1. Ca6AsTe3S2 (C2/m): ML-r2SCAN+rVV10 interband part of Im ε(ω) at a photon energy of 5 eV 7.33
2. InGe14As (F-43m): ML-r2SCAN interband part of Im ε(ω) at a photon energy of 5 eV 12.6
3. LaY4Cu5 (P4/mmm): ML-r2SCAN interband part of Im ε(ω) at a photon energy of 5 eV 8.01
4. SrIr3Zn4 (P4/mmm): ML-r2SCAN interband part of Im ε(ω) at a photon energy of 5 eV 4.85
5. Sc8SeP3Te3 (R-3m): ML-r2SCAN interband part of Im ε(ω) at a photon energy of 5 eV 8.41
6. O3Se (P4/mmm): ML-r2SCAN+rVV10 interband part of Im ε(ω) at a photon energy of 5 eV 1.45
7. MnCo7 (P4/mmm): ML-r2SCAN interband part of Im ε(ω) at a photon energy of 5 eV 5.29
8. Ba4Zr4Al3Cr8Ge13 (Cm): ML-r2SCAN interband part of Im ε(ω) at a photon energy of 5 eV 9.8
9. La2Zn7Ag (P-4m2): ML-r2SCAN interband part of Im ε(ω) at a photon energy of 5 eV 7.87
10. Ni7Si3 (C2/m): ML-r2SCAN interband part of Im ε(ω) at a photon energy of 5 eV 8.21
11. Zr14In4Ni3Te29 (P63/mmc): ML-r2SCAN+rVV10 interband part of Im ε(ω) at a photon energy of 5 eV 9.3
12. Nb2Mn5 (P4/mbm): ML-r2SCAN interband part of Im ε(ω) at a photon energy of 5 eV 10.7
13. CrMn2TlN (P4/mmm): ML-r2SCAN interband part of Im ε(ω) at a photon energy of 5 eV 9.0
14. CaLaAg4 (F-43m): ML-r2SCAN interband part of Im ε(ω) at a photon energy of 5 eV 5.03
15. AlMg4Fe5 (P4/mmm): ML-r2SCAN interband part of Im ε(ω) at a photon energy of 5 eV 5.89
16. Mg2ZnAl3 (R-3m): ML-r2SCAN interband part of Im ε(ω) at a photon energy of 5 eV 1.72
17. Cr2NbSe6 (P-31m): ML-r2SCAN+U interband part of Im ε(ω) at a photon energy of 5 eV 7.90
18. ScMnCoRu (F-43m): ML-r2SCAN interband part of Im ε(ω) at a photon energy of 5 eV 10.5
19. AuSb2P (Pmm2): ML-r2SCAN interband part of Im ε(ω) at a photon energy of 5 eV 4.81
20. Ca3Au4Si4 (Immm): ML-r2SCAN interband part of Im ε(ω) at a photon energy of 5 eV 6.48
21. Ba3SrAl4 (P4/mmm): ML-r2SCAN interband part of Im ε(ω) at a photon energy of 5 eV 3.07
22. Ba3ZnSn3 (C2/m): ML-r2SCAN interband part of Im ε(ω) at a photon energy of 5 eV 5.21
23. Rh3Ir4Cu2 (R-3m): ML-r2SCAN interband part of Im ε(ω) at a photon energy of 5 eV 5.12
24. YZn11Ga (C2/m): ML-r2SCAN interband part of Im ε(ω) at a photon energy of 5 eV 4.14
25. Y2Pd3ZnIn4 (P-4m2): ML-r2SCAN interband part of Im ε(ω) at a photon energy of 5 eV 6.35
26. CaTi2Pt2 (I4/mmm): ML-r2SCAN interband part of Im ε(ω) at a photon energy of 5 eV 11.7
27. TiFe14NiIrPt2 (Pmn21): ML-r2SCAN interband part of Im ε(ω) at a photon energy of 5 eV 7.29
28. BaSr3Ir (Cmcm): ML-r2SCAN+rVV10 interband part of Im ε(ω) at a photon energy of 5 eV 2.15
29. Y2MgIr3Ga4 (P-4m2): ML-r2SCAN interband part of Im ε(ω) at a photon energy of 5 eV 6.45
30. Zr5V2Sn2 (C2/m): ML-r2SCAN interband part of Im ε(ω) at a photon energy of 5 eV 9.2
31. Co7SiSb6Pt27Rh3 (Pm): ML-r2SCAN interband part of Im ε(ω) at a photon energy of 5 eV 7.29
32. CaIrIn4 (P-4m2): ML-r2SCAN interband part of Im ε(ω) at a photon energy of 5 eV 6.68